# Surrogate-model predictions (not first-principles results)

Crystal & Functional & Mass density ρ$_{m}$ [g/cm^3] \\
\hline
non-crystalline Al$_{0.67}$Ti$_{0.22}$Si$_{0.11}$O$_{x}$ & an ML model of a learned potential & 3.1 \\